A fitted model's guesses for possibly hypothetical materials (not simulated directly).

crystal; symmetry; system; theory; remark; result
CaGePbO4; P-1; Al on Ge's site, in the growth that favours it most; ML-r2SCAN with HSE06 band edges; further charges may be stable; formation energy for EF in the middle of the band gap 0.23 eV
Mg5Rh; Cmmm; -; ML-r2SCAN; -; compression modulus 54 GPa
Ba2CuGa3In4; P-3m1; -; ML-r2SCAN; -; shear modulus 25.0 GPa
AgTaO3/La0.5Y0.5ScO3 heterojunction on AgTaO3(001); -; -; an ML model of a dielectric-dependent hybrid + SOC; this method failed a lab check; conduction band discontinuity ΔEc (positive if higher in La0.5Y0.5ScO3) 2.47 eV
YF3 (yttrium fluoride); Pnma; substitutional Ca on the Y site (Ca_{Y}), defect formation energy minimized over growth conditions; ML-r2SCAN with HSE06 band edges; further charges may be stable; formation energy for EF in the middle of the band gap -1.91 eV
Y3ONSe2; P-1; N vacancy defect (Vac_{N}), defect formation energy minimized over growth conditions; ML-r2SCAN with HSE06 band edges; further charges may be stable; formation energy for EF in the middle of the band gap -0.03 eV
La4Cu4O9; Pm; -; ML-r2SCAN+U; -; average electron effective mass 1.78 mₑ
Bi2In4O9; Pbam; -; ML-r2SCAN; -; directionally averaged lattice thermal conductivity κl at 300 K for a monoisotopic composition (Peierls–Boltzmann equation, r2SCAN) 3.20 W/(m K)
Ta3Sb3O13; Cm; -; ML-r2SCAN; -; enthalpy of formation -2.35 eV atom⁻¹
ordered Sn0.5Ge0.5Te0.25S0.75; P-1; -; ML-r2SCAN+D4; -; directionally averaged lattice thermal conductivity κl at 300 K for a monoisotopic composition (Peierls–Boltzmann equation, r2SCAN) 1.65 W/(m K)
SrTi2SiPbO9; C2/m; -; ML-r2SCAN; -; ε(0) 26.5
amorphous hafnium aluminum boron oxynitride (Al/(Hf+Al+B) = 0.27, B/(Hf+Al+B) = 0.18, N/(N+O) = 0.47); -; -; ML-r2SCAN+rVV10; a learned potential made the glass; energy of formation from the elements -2.45 eV atom⁻¹
CaGaSi3; P6/mmm; -; ML-PBEsol; -; electron-phonon resistivity at 300 K 21.2 micro-ohm cm
amorphous Si0.39B0.38Mg0.23O1.58; -; -; ML-r2SCAN with HSE06's shift; "a learned potential made the glass; this method failed a lab check"; estimated Tauc gap 6.92 eV
rhombohedral GeTe(11-20) on monoclinic Nb2O5(100); -; -; ML-r2SCAN+rVV10 with HSE06 band edges; -; valence band discontinuity ΔEv (positive if higher in GeTe) 3.95 eV
Cd(0001)/Sn-terminated SrSnO3(010) (orthorhombic perovskite structure) interface; -; -; ML-r2SCAN+rVV10 with HSE06 band edges; -; n-type Schottky barrier height 0.67 eV
amorphous silicon tungsten oxynitride (W/(Si+W) = 0.07, N/(N+O) = 0.95); -; -; ML-r2SCAN+rVV10; a learned potential made the glass; density ρ 3.57 g/cc
Ag(111)/TiSi-terminated Ti5Si3(0001) (Mn5Si3 structure) interface; -; -; ML-r2SCAN+rVV10; this method failed a lab check; reversible work per unit area to separate the interface into two free surfaces 2.22 J/m2
Ho8Bi3O8Te; P-3m1; neutral O vacancy, O-rich; ML-r2SCAN; -; defect formation enthalpy ΔHf 6.34 eV
BaSnO3/LaLu0.75Y0.25O3 heterojunction on BaSnO3(001); -; -; an ML model of a dielectric-dependent hybrid + SOC; this method failed a lab check; valence band discontinuity ΔEv (positive if higher in BaSnO3) -0.84 eV
In0.25Al0.4375Ga0.3125Sb/AlAsSb (Sb content 75%) heterojunction on In0.25Ga0.75As(001); -; -; ML-HSE06 + SOC; this method failed a lab check; valence band discontinuity ΔEv (positive if higher in In0.25Al0.4375Ga0.3125Sb) 0.58 eV
amorphous In0.67Pb0.33O1.34; -; -; ML-r2SCAN+rVV10; a learned potential made the glass; energy of formation from the elements -1.65 eV atom⁻¹
TiNO4; C2/m; -; ML-PBEsol+U; -; high-frequency dielectric constant ε∞ 4.34
Au(111)/Si-terminated Mo3Si(110) (A15 structure) interface; -; -; ML-r2SCAN+rVV10; this method failed a lab check; reversible work per unit area to separate the interface into two free surfaces 2.57 J/m2
Au5Sn; R32; (10-14) surface; ML-RPBE; -; COOH adsorption energy (RPBE) 0.15 eV
CoIn2 (100) surface; P4/mmm; -; ML-RPBE; -; OH adsorption energy (RPBE) -0.03 eV
V15ZnCu4; P4/mmm; -; ML-r2SCAN; -; estimated bandgap 0.00 eV
Hf2TeO6; P-1; substitutional Nb on the Hf site (Nb_{Hf}); ML-HSE06; further charges may be stable; (+1/0) defect level above the top of the valence band 2.84 eV
ordered MgSe0.2S0.8; I4/mmm; substitutional Zr on the Mg site (Zr_{Mg}); ML-r2SCAN with HSE06 band edges; further charges may be stable; (0/-1) defect level above the top of the valence band 3.51 eV
Sr8Nb2VAsO16; P-43m; -; ML-r2SCAN+U; -; hole eff. mass 7.0 mₑ
ordered MgTe0.5Se0.5; P-4m2; -; ML-HSE06; -; estimated bandgap 2.96 eV
VCl3·6H2O; P2_1/c; -; ML-r2SCAN+U; -; enthalpy of formation -1.24 eV atom⁻¹